Ba4Yb2Mg2Ge2AsP2 in I-4m2 was studied in ML-r²SCAN+rVV10, where its free-carrier plasma frequency equals 0.73 eV.
P63/mmc MnTe(10-10) on Fdd2 Ba3P4(110) was studied in ML-r²SCAN+rVV10 (remark: this method failed a lab check), where its separation work equals 0.67 J/m².
Within ML-RPBE, the orthorhombic WP (111) surface in Cmcm is found to have an Ead of F using RPBE of -0.92 eV.
Within ML-r2SCAN, V3Zr4TiC8 in R-3m is found to have a free-carrier plasma frequency of 4.16 eV.
BaY2Se4S3 in P21/c was studied in ML-r²SCAN+rVV10, where its CBM effective mass equals 0.42 mₑ.
The Va(Gd) defect in triclinic Gd3AlCrS7 in P1 (in the growth that favours it most) was studied in ML-r²SCAN with HSE06 band edges (remark: further charges may be stable), where its ΔHf (EF = E_VBM + Eg/2) equals 0.49 eV.
Within ML-r²SCAN+rVV10, amorphous Sn38In34Ge28 oxide (remark: a learned potential made the glass) is found to have a formation energy per atom of -1.75 eV atom⁻¹.
Within ML-r2SCAN, orthorhombic YNbPd2Sn2 in Pmn2_1 is found to have an effective mass (holes) of 0.89 mₑ.
Within ML-r²SCAN with HSE06's shift, non-crystalline As30Ge36Se34 (remark: a learned potential made the glass; this method failed a lab check) is found to have a predicted optical band gap (Tauc) of 0.83 eV.
Within ML-HSE06, Fe on Li's site in LiBeN in P21/c (remark: further charges may be stable) is found to have a (0/1+) defect level above the top of the valence band of 2.70 eV.
Within ML-HSE06, the F(i) defect in orthorhombic ZnGaF5 in C222_1 (remark: further charges may be stable) is found to have a (0/1+) defect level above the top of the valence band of 0.98 eV.
the AlGaN2 (0001)/NbB2 interface was studied in ML-r²SCAN with HSE06 band edges (remark: this method failed a lab check), where its electron injection barrier equals 2.62 eV.